Formula & Method & Remark & Result \\
\hline
Mg0.375Cd0.625Se/AlAs0.125Sb0.875 on InP(001) & ML-HSE06 + spin-orbit coupling & this method failed a lab check & VBO (Mg0.375Cd0.625Se relative to AlAs0.125Sb0.875) -1.60 eV \\
Al0.5625Ga0.4375P/InP on InP(001) & ML-HSE06 + spin-orbit coupling & this method failed a lab check & VBO (Al0.5625Ga0.4375P relative to InP) 0.12 eV \\
MgTe/Cd0.75Hg0.25Te heterostructure, coherently strained to (001)-oriented CdSe0.25Te0.75 & ML-HSE06 + spin-orbit coupling & this method failed a lab check & VBO (MgTe relative to Hg0.25Cd0.75Te) -0.87 eV \\
Ga0.625In0.375As/Cd0.875Mg0.125S0.6875Se0.3125 heterostructure, coherently strained to (110)-oriented InAs & ML-HSE06 + spin-orbit coupling & this method failed a lab check & VBO (In0.375Ga0.625As relative to Cd0.875Mg0.125S0.6875Se0.3125) 1.28 eV \\
InSb0.0625P0.9375/In0.25Ga0.75As0.5625Sb0.4375 heterostructure, coherently strained to (001)-oriented GaAs & ML-HSE06 + spin-orbit coupling & this method failed a lab check & VBO (InP0.9375Sb0.0625 relative to In0.25Ga0.75As0.5625Sb0.4375) -0.73 eV \\
Mg0.0625Zn0.9375Se/InP0.4375As0.5625 heterostructure, coherently strained to (001)-oriented GaAs & ML-HSE06 + spin-orbit coupling & this method failed a lab check & VBO (Zn0.9375Mg0.0625Se relative to InAs0.5625P0.4375) -1.01 eV \\
InP/In0.3125Al0.125Ga0.5625As on GaAs(001) & ML-HSE06 + spin-orbit coupling & this method failed a lab check & VBO (InP relative to In0.3125Al0.125Ga0.5625As) -0.35 eV \\
InP/Al0.8125In0.1875As heterostructure, coherently strained to (001)-oriented In0.5625Ga0.4375P & ML-HSE06 + spin-orbit coupling & this method failed a lab check & VBO (InP relative to In0.1875Al0.8125As) 0.06 eV \\
InAs0.3125P0.6875/GaAs0.9375Sb0.0625 on GaAs(001) & ML-HSE06 + spin-orbit coupling & this method failed a lab check & VBO (InAs0.3125P0.6875 relative to GaAs0.9375Sb0.0625) -0.15 eV \\
AlP0.9375As0.0625/Ge heterostructure, coherently strained to (001)-oriented GaAs & ML-HSE06 + spin-orbit coupling & this method failed a lab check & VBO (AlAs0.0625P0.9375 relative to Ge) -1.50 eV \\
Mg0.6875Zn0.3125Te/HgTe0.625Se0.375 heterostructure, coherently strained to (001)-oriented CdTe & ML-HSE06 + spin-orbit coupling & this method failed a lab check & VBO (Zn0.3125Mg0.6875Te relative to HgSe0.375Te0.625) -0.68 eV \\
In0.3125Al0.5625Ga0.125N/In0.125Al0.3125Ga0.5625N heterostructure, coherently strained to (10−10)-oriented GaN & ML-HSE06 + spin-orbit coupling & this method failed a lab check & VBO (In0.3125Al0.5625Ga0.125N relative to In0.125Al0.3125Ga0.5625N) 0.05 eV \\
InP0.0625As0.9375/In0.8125Ga0.1875As0.4375P0.5625 heterostructure, coherently strained to (001)-oriented InAs0.8125P0.1875 & ML-HSE06 + spin-orbit coupling & this method failed a lab check & VBO (InAs0.9375P0.0625 relative to In0.8125Ga0.1875As0.4375P0.5625) 0.09 eV \\
Al0.1875Ga0.8125N/GaP on GaN(0001) & ML-HSE06 + spin-orbit coupling & this method failed a lab check & VBO (Al0.1875Ga0.8125N relative to GaP) -0.78 eV \\
GaAs0.625P0.125Sb0.25/Ge0.03125Si0.96875 heterostructure, coherently strained to (001)-oriented GaAs & ML-HSE06 + spin-orbit coupling & this method failed a lab check & VBO (GaAs0.625P0.125Sb0.25 relative to Si0.96875Ge0.03125) 0.40 eV \\
InP/In0.5Ga0.5As0.625Sb0.375 on MgS0.3125Se0.6875(001) & ML-HSE06 + spin-orbit coupling & this method failed a lab check & VBO (InP relative to In0.5Ga0.5As0.625Sb0.375) -0.96 eV \\